{"formula": "Cd3Bi3Se6Br2Cl", "sg": "C2/m", "xc": "ML-r2SCAN+rVV10", "effective mass of holes [m₀]": 0.89}
{"formula": "SmNi2Ge2", "sg": "I4/mmm", "xc": "ML-DFT-r2SCAN", "shear modulus G [GPa]": 56}
{"formula": "TiIn2Sn6Ge9Te19", "sg": "C2/m", "xc": "ML-r2SCAN+rVV10", "shear modulus G [GPa]": 23.8}
{"formula": "amorphous Fe90Zr10 oxide", "xc": "ML-r2SCAN+rVV10", "remark": "a learned potential made the glass", "ΔE_f [eV per atom]": -2.24}
{"formula": "SiO2/HfO2 (amorphous, oxide dipole layer with Pm/Sc = 75/25)", "xc": "ML-DFT-r2SCAN", "remark": "a learned potential made the glass; this method failed a lab check; the HfO2 is largely crystalline", "ΔVt [V]": -0.469}
{"formula": "ZrCu", "sg": "Cmcm", "case": "Cu_Zr + Zr_Cu antisite pair, charge: 0", "xc": "ML-DFT-r2SCAN", "formation energy of a pair of neighbouring anti-site defects [eV]": 2.11}
{"formula": "Mn2Cu3Ge", "sg": "I-4m2", "xc": "ML-DFT-r2SCAN", "estimated E_gap [eV]": 0.00}
{"formula": "SrGa2Ge2O8", "sg": "P21/c", "case": "Ta atom occupying a Ga lattice site (TaGa)", "xc": "ML-DFT-HSE06", "remark": "further charges may be stable", "(0/-) acceptor level above the valence band [eV]": 4.99}
{"formula": "Co8SrSe8", "sg": "Fm-3m", "xc": "ML-DFT-r2SCAN", "formation energy [eV per atom]": -0.39}
{"formula": "amorphous As66Al34 oxide", "xc": "ML-DFT-r2SCAN", "remark": "a learned potential made the glass", "estimated E_g including tail states [eV]": 3.52}
{"formula": "La3Co2In3", "sg": "Fdd2", "xc": "ML-DFT-r2SCAN", "formation energy [eV per atom]": -0.35}
{"formula": "melt-quenched amorphous Si20.9Al7.2P4.8Mg1.4O65.8", "xc": "ML-r2SCAN+rVV10", "remark": "a learned potential made the glass", "mass per unit volume [g/cc]": 2.35}
{"formula": "Hf2Sn3Zn", "sg": "Cmmm", "case": "(100) surface", "xc": "ML-DFT-r2SCAN", "E_vac − E_F [eV]": 4.23}
{"formula": "melt-quenched amorphous Si17.8Ca8.5B5.6Ge5.2O62.9", "xc": "ML-DFT-r2SCAN", "remark": "a learned potential made the glass", "low-frequency dielectric constant": 6.32}
{"formula": "LiSrLuS3", "sg": "C2/m", "case": "In atom occupying a S lattice site (InS), in the growth that favours it most", "xc": "ML-r2SCAN with HSE06 band edges", "remark": "further charges may be stable", "midgap formation energy [eV]": 1.92}
{"formula": "(0001)-oriented Li7Ge9Te8 surface", "sg": "R3m", "xc": "ML-optB86b-vdW", "E_surf [J m⁻²]": 0.27}